Machine-learning estimates, not calculations

{"compound": "Pm-3m LaCd(110) on P42/nmc ZrO2(100)", "method": "estimated r²SCAN+rVV10", "remark": "this method failed a lab check: work of separation", "work of separation [J m-2]": 1.38}
{"compound": "film of cubic LaSb(100) on hexagonal Tc(0001)", "method": "estimated r²SCAN+rVV10", "work of separation [J m-2]": 2.35}
{"compound": "film of cubic InSb(100) on tetragonal FeF2(110)", "method": "estimated r²SCAN+rVV10", "work of separation [J m-2]": 0.61}
{"compound": "film of hexagonal Ho(10-11) on W(110) [Im-3m]", "method": "estimated r²SCAN+rVV10", "work of separation [J m-2]": 3.58}
{"compound": "film of cubic La(111) on cubic CoGa(110)", "method": "estimated r²SCAN+rVV10", "work of separation [J m-2]": 2.77}
{"compound": "P63/mmc CaIn2P2(10-10) on R-3m RbLuS2(10-14)", "method": "estimated r²SCAN+rVV10", "work of separation [J m-2]": 0.5}
{"compound": "film of orthorhombic ScAlN2(010) [wurtzite (10-10)] on cubic KBr(100)", "method": "estimated r²SCAN+rVV10", "work of separation [J m-2]": 0.58}
{"compound": "film of cubic LaPb3(100) on orthorhombic SrBi2Ta2O9(100)", "method": "estimated r²SCAN+rVV10", "remark": "this method failed a lab check: work of separation", "work of separation [J m-2]": 1.83}
{"compound": "film of rhombohedral RbSmO2(10-14) on cubic Si(110)", "method": "estimated r²SCAN+rVV10", "work of separation [J m-2]": 1.01}
{"compound": "film of cubic HfB12(111) on cubic LaH2(111)", "method": "estimated r²SCAN+rVV10", "work of separation [J m-2]": 3.48}
{"compound": "K(110)/Mo2B(101) (CuAl2 structure) interface", "method": "estimated r²SCAN+rVV10", "remark": "this method has passed no lab check, and failed one on pairs that react", "work of separation [J m-2]": 1.11}
{"compound": "film of rhombohedral LaSb5O12(10-14) on cubic TiCoSb(110)", "method": "estimated r²SCAN+rVV10", "work of separation [J m-2]": 2.43}